an ML model of a learned potential predicts that amorphous Te19As34Se47 has a mass per unit volume of 4.57 g/cm³.
ML-r2SCAN+rVV10 gives a film of calcium (001) on titanium monoboride (101) (remark: this method failed a lab check) an interface separation energy of 1.99 J/m2.
ML-r2SCAN gives the interchange of one As atom and one In atom in InGeAsO6 (P4_2nm) (charge: 0) a site-exchange energy for two neighboring atoms of 0.98 eV.
ML-r2SCAN gives CaTi8Nb4Mo3 (P-6m2) a formation energy of 0.04 eV per atom.
ML-r2SCAN+rVV10 with HSE06 band edges gives a film of lead (111) on BaO-terminated barium zirconate (001) an n-SBH of 1.97 eV.
ML-r2SCAN+rVV10 gives tin (100)/ML platinum ditelluride a work per unit area to rigidly separate the interface of 0.53 J/m2.
ML-HSE06 predicts that amorphous Al78Si19Ta3 oxide (remark: a learned potential made the glass) has an estimated band gap including tail states of 5.40 eV.
ML-r2SCAN+rVV10 gives a film of gallium (010) on Si-terminated trimolybdenum silicide (110) (remark: this method failed a lab check) an interface separation energy of 2.51 J/m2.
ML-r2SCAN predicts that the (100) surface of NaZnN (F-43m) (from the bulk band edges) has an ionisation energy of 2.76 eV.
ML-r2SCAN+U+rVV10 gives Ba2GdCu3O6 (P4/mmm) an estimated band gap of 0.94 eV.
ML-r2SCAN with HSE06 band edges predicts that B_{Si} in Sr3Ta6Si4O26 (P-62m) (growth conditions most conducive to defect formation) (remark: further charges may be stable) has a formation energy for E_F in the middle of the band gap of 0.72 eV.
ML-r2SCAN+rVV10 predicts that a film of lanthanum (111) on dinickel boride (101) (remark: this method failed a lab check) has an interface separation energy of 3.59 J/m2.